To the reader: each result here is what a machine-learned model estimates the named functional would give, not a calculation or measurement. Some random noise has been added.

The ML-predicted r2SCAN+rVV10 value of the work of adhesion (energy per area to part the interface into relaxed surfaces, leaving the impurity where the energy is lower) for W(110)/δ-MoN-type MoN(10-11) with 0.83 ML of S between film and substrate (remark: this method has passed no lab check, and failed one on pairs that react) is 1.44 J/m2.
The ML-predicted HSE06 binding energy (energy released when two neutral defects form a neutral pair) for the nearest-neighbour pair of Cd occupying one Si site and a single Au interstitial in SiGe (F-43m) is about 1.7 eV.
For reference, the ML-predicted r2SCAN relaxed work of separation for the Ni(001)/rock salt-type MgO(001) stack with N impurities at 8.8e14 cm⁻² between the layers (remark: not checked against measurements) is 0.5 J/m2.
Turning to the Pt interstitial next to Ca at a site normally held by Y in bixbyite Y2O3, the ML-predicted HSE06 neutral-pair binding energy amounts to 4.1 eV.
The interface segregation energy (lowest-energy interface site minus semiconductor bulk site) for an extra Sc atom between lattice sites at the junction of Rh and Ge(001) (remark: an idealized interface), according to ML-predicted r2SCAN, is about -3.5 eV.
Evaluating the binding energy (cost of moving the two defects far apart, all species neutral) for a single B interstitial in the first coordination shell of a single S atom replacing Sb in GaSb (F-43m) with ML-predicted HSE06 gives 1.8 eV.
The predicted binding energy (drop in energy from two distant neutral defects to one neutral pair) for the Hf_Zn substitutional defect next to an extra Ti atom between lattice sites in ZnO (P63mc), using ML-predicted HSE06, is about -0.5 eV.
Estimated binding energy (neutral pair relative to its separate neutral parts, positive if bound) for Sn on the Hf sublattice paired with S at a site normally held by O at nearest-neighbour distance in HfO2 (Pca21) (ML-predicted HSE06): about 0.93 eV.
Turning to the vacancy-centred Se2Mg2V cluster in Si (remark: all defects neutral), the ML-predicted HSE06 total binding energy amounts to 8.3 eV.
The ML-predicted r2SCAN value of the solute segregation energy (energy with the dopant at its preferred interface site less that with it in the semiconductor) for substitutional In on the Si site at the Si(111) face beneath a layer of VRh3 (remark: an idealized interface) is -1.35 eV.
If you need the interstitial trapping energy (energy before capture minus energy after, neutral charge states throughout) for interstitial N added to a vacancy whose nearest neighbours include four N in Ge (Fd-3m), ML-predicted HSE06 gives about 2.3 eV.
